AuSn4(010)/RbErS2(10-14) by ML-r²SCAN+rVV10 with HSE06 band edges (remark: this method failed a lab check; 4f levels left out) => electron injection barrier 1.20 eV
monoclinic C5H9N5S [P21/c] by ML-HSE06 => predicted E_gap 4.51 eV
film of Bi2O3(010) on SrS(100) by ML-r²SCAN+rVV10 with HSE06 band edges => hole barrier from the film into the substrate -0.51 eV
Ag [Fm-3m], dilute Ru solute by ML-r²SCAN => enthalpy of solution from the pure element 2.03 eV
tetragonal Zr2Pd2GaAs [I-42d] by ML-HSE06 => predicted E_gap 0.83 eV
amorphous Sb29Mo28Se43 by ML-r²SCAN with HSE06's shift (remark: a learned potential made the glass; this method failed a lab check) => predicted Tauc-plot optical bandgap 1.46 eV
amorphous As37Te63 by ML-r²SCAN+D3 (remark: a learned potential made the glass) => formation energy E_f 0.12 eV/atom
trigonal GaGe2 [P-3m1], (10-10) facet by ML-r²SCAN => vacuum work function 4.48 eV
melt-quenched amorphous Ta-Lu-Al-O (cation ratio Ta:Lu:Al = 56:28:16) by ML-r²SCAN+rVV10 (remark: a learned potential made the glass) => mass density 7.67 g cm⁻³
triclinic Lu6CdTiO12 [P1] by ML-HSE06 => predicted E_gap 4.60 eV
orthorhombic Cs2AgZn(SCN)5 [Pmn21] by ML-r²SCAN => CBM effective mass 2.25 m_0
junction between β-Al0.75In0.5Ga0.75O3 and β-AlGaO3, strained to β-Al0.75Ga1.25O3 (001) by an ML model of a dielectric-dependent hybrid+SOC (remark: this method failed a lab check) => electron barrier from the first layer into the second layer 0.99 eV
amorphous Zn48Sn42As10 oxide by ML-r²SCAN+rVV10 (remark: a learned potential made the glass) => mass density 6.02 g cm⁻³
monoclinic Mg3La7Zn4 [C2/m] by ML-r²SCAN => intraband plasma frequency 1.96 eV
Ca6V2Fe3Te3O21 [C2] by ML-r²SCAN+U => predicted E_gap 1.56 eV
crystalline TiTaN2 on amorphous HfO2 with 2 O/nm² between them by ML-r²SCAN (remark: a learned potential made the glass) => unrelaxed interfacial separation energy per unit area 3.57 J/m2
rhombohedral Cu3ZnNb2O8 [R-3m], (0001) facet by ML-r²SCAN => specific surface energy 0.55 J/m2
triclinic MgCl6 [P-1] by ML-r²SCAN => CBM effective mass 1.43 m_0
rhombohedral MgInCrCl6 [R3m] by ML-r²SCAN+U+rVV10 => predicted E_gap 1.38 eV
monoclinic K8Mg9Cd3Te16 [Pc], temperature: 300 by ML-r²SCAN+rVV10 => isotopically pure average lattice thermal conductivity at 300 K (r2SCAN, BTE) 0.45 W/m-K
Li4Ti2As3Pd3 [P3m1] by ML-r²SCAN => formation energy from the elements -0.75 eV/atom
junction between SrHf0.25Ge0.75O3 and PbHfO3, strained to AgNb0.75Sb0.25O3 (001) by an ML model of a dielectric-dependent hybrid+SOC (remark: this method failed a lab check) => hole barrier from the first layer into the second layer -0.90 eV
film of SrO(100) on AlWO4(20-1) by ML-r²SCAN+rVV10 with HSE06 band edges => hole barrier from the film into the substrate 1.27 eV
tetragonal ZrZnSn2 [P4/mmm], (211) facet by ML-r²SCAN => specific surface energy 0.65 J/m2